orthorhombic perovskite-type CaTiO<sub>3</sub>(100)–Nb(110) interface; ML-r2SCAN+rVV10 with HSE06 band edges; n-type barrier height: 0.00 eV
C3N3Br3 in C2/c, (50-2) surface; ML-r2SCAN+D4; surface formation energy: 0.12 J/m2
C<sub>2</sub>H<sub>6</sub>N<sub>8</sub>O<sub>4</sub> in P-1, (100)-oriented surface; ML-r²SCAN; surface formation energy: 0.13 J/m2
V6O11I in Pm; ML-r2SCAN+U; average electron effective mass: 3.7 m_e
Hf2BeSi in P21/m; ML-r²SCAN; ω<sub>p</sub>: 4.12 eV
amorphous Ge28Si7Se65; ML-HSE (remark: a learned potential made the glass); predicted bandgap energy with band tails omitted: 2.24 eV
Pb(100)/ML MoSSe (S side down) junction; ML-r2SCAN+rVV10; work of adhesion W<sub>adh</sub> for rigid separation: 0.42 J/m2
Ge<sub>6</sub>Sb<sub>49</sub>S<sub>45</sub> glass (at.%); ML-r2SCAN+rVV10 (remark: a learned potential made the glass); Young's modulus (Y): 23.5 GPa
LaSnN in R-3m; ML-r²SCAN; shear modulus: 26.1 GPa
Sr2Ga2SiO7 in P21, at 300 K; ML-r²SCAN; lattice thermal conductivity κ<sub>pure</sub> of isotopically pure material: 2.75 W/mK
NdOF in R-3m; ML-r²SCAN; ε<sub>inf</sub>: 3.39
diamond(111) contacted by EuSi<sub>2</sub>; ML-r²SCAN; interfacial energy: 3.07 J/m2
W, dilute limit of Au doping; ML-r²SCAN; solution energy relative to the elemental solute: 2.01 eV
V<sub>2</sub>MnTi<sub>3</sub> in P6<sub>3</sub>/mmc; ML-r²SCAN; ω<sub>p</sub>: 2.52 eV
YHf<sub>5</sub>Zr<sub>5</sub>Rh<sub>6</sub>Au in P-6m2; ML-PBEsol with spin–orbit coupling; ρ(300 K): 98 uOhm cm
Ta<sub>2</sub>VPt in C2/m, (001)-oriented surface; ML-r²SCAN; WF: 4.36 eV
ZnRu<sub>2</sub>O<sub>6</sub> in P321, at 300 K; ML-r²SCAN; lattice thermal conductivity κ<sub>pure</sub> of isotopically pure material: 11.8 W/mK
TiN(001) on Y2SiO5(−111) (X2 oxyorthosilicate structure); ML-r2SCAN+rVV10 with HSE06 band edges; n-type barrier height: 2.01 eV
CuGa<sub>2</sub>O<sub>2</sub>(ReO<sub>4</sub>) in C2/c, (010)-oriented surface; ML-r²SCAN; IP: 5.44 eV
hexagonal Si<sub>3</sub>N<sub>4</sub>(10-10)/hexagonal CdSe(10-10) junction; ML-r2SCAN+rVV10 with HSE06 band edges; VBM of the film relative to the substrate: -1.05 eV
Mo(110)/ML WSSe (Se side down) junction; ML-r2SCAN+rVV10 with HSE06 band edges (remark: this method failed a lab check); n-type barrier height: 0.89 eV
(SiO<sub>2</sub>)<sub>0.913</sub>(La<sub>2</sub>O<sub>3</sub>)<sub>0.049</sub>(P<sub>2</sub>O<sub>5</sub>)<sub>0.038</sub> glass; ML-r2SCAN with HSE06's shift (remark: a learned potential made the glass; this method failed a lab check); predicted Tauc gap: 6.80 eV
KAgCdS2 in P2/c; ML-r2SCAN+rVV10; directionally averaged lattice thermal conductivity κ<sub>l</sub> at room temperature for a monoisotopic composition (Peierls–Boltzmann equation, r2SCAN): 0.67 W/mK
amorphous Zr53Co47 oxide; ML-r2SCAN+rVV10 (remark: a learned potential made the glass); Young's modulus (Y): 124 GPa